Rough figures, taken from calculations and perturbed at random.

At the approximate DFT-HSE06 level, the ΔEm for 3D migration for Pt migration by the interstitial mechanism in SiGe (F-43m, ordered zinc-blende, charge 0) is about 0.5 eV.
The Em along [0 0 1] obtained with approximate DFT-HSE06 for Mg migration by the interstitial mechanism in TiO2 (P42/mnm, rutile, charge +2) is about 0.1 eV.
Based on approximate DFT-r2SCAN, the ΔEm for 3D migration for Ag migration by the vacancy mechanism in Ta (Im-3m, bcc, on Ta's site, paired with a vacancy of Ta) is estimated at about 1.35 eV.
System: Li migration by the interstitial mechanism in SrTiO3 (I4/mcm, tetragonal, charge +1); functional: approximate DFT-HSE06; ΔEm for 3D migration: about 1.24 eV.
The entry for Zn migration by the vacancy mechanism in Y2O3 (Ia-3, bixbyite, on Y's site, paired with a vacancy of Y, charge -4) (remark: The guest and the vacancy have formal charges of one sign, so they may repel, and be kept together only by the definition) records the approximate DFT-HSE06 ΔEm for 3D migration as about 2.66 eV.
Here the ΔEm for migration in the (1 0 0) plane for interstitial Au diffusion in monoclinic zirconia (ZrO2) (P21/c, monoclinic, 3+ charge state) is given by approximate DFT-r2SCAN as 4.00 eV.
Checked the approximate DFT-HSE06 Em along [1 0 0] for interstitial P diffusion in monoclinic HZO (HfZrO4) (Pc, ordered ferroelectric, 5+ charge state) (remark: r2SCAN's barrier changed by -0.33 eV from the smaller supercell to the larger, so it may not be converged in the cell's size) and got 1.9 eV.
Density functional theory with approximate DFT-r2SCAN puts the ΔEm for 3D migration for Cu migration by the interstitial mechanism in BAs (F-43m, zinc-blende, charge +1) at 1.13 eV.
Note that the approximate DFT-r2SCAN ΔEm for 3D migration for interstitial Ar diffusion in magnesium oxide (MgO) (neutral charge state) is about 0.41 eV.
Property: ΔEm for 3D migration; system: diffusion of B-site Sc via B vacancies in cubic boron nitride (BN) (F-43m, zinc-blende, 3- charge state); approximate DFT-r2SCAN value: about 4.31 eV.
With the approximate DFT-r2SCAN functional, the Em along [0 0 1] for interstitial Ga diffusion in trigonal silica (SiO2) (P3221, α-quartz, 3+ charge state) works out to about 0.01 eV.
Our approximate DFT-r2SCAN estimate of the ΔEm for 3D migration for interstitial Br diffusion in cubic boron arsenide (BAs) (F-43m, zinc-blende, 1+ charge state) is 1.60 eV.
Q: What is the approximate DFT-r2SCAN ΔEm for 3D migration for diffusion of Ni-site Nb via Ni vacancies in cubic nickel disilicide (NiSi2) (Fm-3m, fluorite-type) (remark: The r2SCAN search in 96 sites also met a path whose top is at only about 2.6 eV)? A: 3.03 eV.
We consider interstitial Co diffusion in tetragonal tin dioxide (SnO2) (P42/mnm, rutile, 3+ charge state) (remark: At the highest saddle the closed shell isn't the lowest electronic state; If the spin changes on the way, to 2 unpaired electrons, the barrier in r2SCAN could be as low as 1.11 eV; If the spin changes on the way, to 2 unpaired electrons, the barrier in HSE06 could be as low as 0.92 eV; If the spin changes on the way, to 4 unpaired electrons, the barrier in r2SCAN in the smaller cell could be as low as 1.18 eV), for which the approximate DFT-HSE06 Em along [0 0 1] is 2.23 eV.
Approximate DFT-r2SCAN | interstitial Ga diffusion in cubic zinc sulfide (ZnS) (F-43m, zinc-blende, 1+ charge state) | ΔEm for 3D migration | about 0.3 eV
In the approximate DFT-r2SCAN description of N migration by the vacancy mechanism in BeO (P63mc, wurtzite, on O's site, paired with a vacancy of O, charge -1) (remark: At the highest saddle the closed shell isn't the lowest electronic state), the ΔEm for migration in the (0 0 1) plane is about 4.92 eV.
The table lists the approximate DFT-r2SCAN ΔEm for 3D migration for interstitial P diffusion in tetragonal strontium titanate (SrTiO3) (I4/mcm, tetragonal, 5+ charge state) as about 2.1 eV.
System: Hf migration by the interstitial mechanism in MgO (Fm-3m, rock-salt, charge +4) (remark: 1 of the search's elastic bands or relaxations gave no result, which could hide a lower path; r2SCAN's barrier changed by +1.18 eV from the smaller supercell to the larger, so it may not be converged in the cell's size; In r2SCAN another form that isn't compact lies up to 0.4 eV below the one that the barrier counts from); functional: approximate DFT-HSE06; ΔEm for 3D migration: about 3.7 eV.
